Rough figures, taken from calculations and perturbed at random

AlN, Ge substitutional on Al complexed with a Zr substitutional on Al by approximate HSE06 (remark: the host may rearrange around Ge_Al–Zr_Al(-2)) -> pairing energy ((Ge_Al–Zr_Al)²⁻ formed from Ge_Al⁻ + Zr_Al⁻, > 0 is attractive) 1.7 eV
cubic Y2O3 (space group Ia-3), Ca substitutional on Y complexed with a Si substitutional on Y by approximate HSE06 (remark: the host may rearrange around Ca_Y–Si_Y(+2)) -> pairing energy ((Ca_Y–Si_Y)²⁺ formed from Ca_Y⁰ + Si_Y²⁺, > 0 is attractive) 1.24 eV
HfO2 (space group Pca21), Mg substitutional on Hf complexed with a Ta substitutional on Hf by approximate HSE06 (remark: some electrons of Mg_Hf–Ta_Hf(-5) may be the host's own; Mg_Hf–Ta_Hf(-5) may not be converged; some electrons of Ta_Hf(-3) may be the host's own) -> pairing energy ((Mg_Hf–Ta_Hf)⁵⁻ formed from Mg_Hf²⁻ + Ta_Hf³⁻, > 0 is attractive) -0.63 eV
monoclinic Ga2O3, Ca substitutional on Ga complexed with a Zr substitutional on Ga by approximate HSE06 -> pairing energy ((Ca_Ga–Zr_Ga)⁺ formed from Ca_Ga⁰ + Zr_Ga⁺, > 0 is attractive) 0.74 eV
beta-Si3N4, B substitutional on Si complexed with a Hf substitutional on Si by approximate HSE06 -> ε(-/0) − Ev 1.37 eV
alpha-quartz SiO2, Al substitutional on Si complexed with a Mg substitutional on Si by approximate HSE06 (remark: the host may rearrange around Mg_Si(0)) -> pairing energy ((Al_Si–Mg_Si)⁻ formed from Al_Si⁻ + Mg_Si⁰, > 0 is attractive) 0.79 eV
GaN, O substitutional on N complexed with an interstitial H atom by approximate HSE06 -> pairing energy (neutral defects, > 0 is attractive) 2.06 eV
monoclinic ZrO2, N substitutional on O complexed with a Ti substitutional on Zr by approximate HSE06 -> pairing energy ((N_O–Ti_Zr)⁴⁺ formed from N_O⁴⁺ + Ti_Zr⁰, > 0 is attractive) 0.48 eV
zinc-blende SiC, N substitutional on C complexed with a C vacancy by approximate HSE06 -> pairing energy (neutral defects, > 0 is attractive) 0.25 eV
diamond cubic Si (space group Fd-3m), Au on Si's site next to Ga on Si's site by approximate HSE06 -> pairing energy ((Au_Si–Ga_Si)⁺ formed from Au_Si⁺ + Ga_Si⁻ + h⁺, > 0 is attractive) 0.6 eV
ZnTe, Mo diffusing interstitially, charge state 0 by approximate r2SCAN (remark: The search reached its limit of time before it had tried every likely hop, so a lower path is likelier than usual; At the highest saddle the closed shell isn't the lowest electronic state; If the spin changes on the way, to 4 unpaired electrons, the barrier in r2SCAN could be as low as 0.58 eV; If the spin changes on the way, to 4 unpaired electrons, the barrier in HSE06 could be as low as 0.59 eV; If the spin changes on the way, to 2 unpaired electrons, the barrier in r2SCAN in the smaller cell could be as low as 1.16 eV) -> migration barrier for 3D percolation 2.08 eV
CaF2 (space group Fm-3m), B diffusing interstitially, fluorite-type, charge state -1, unpaired electrons: 2 by approximate HSE06 -> migration barrier for 3D percolation 1.05 eV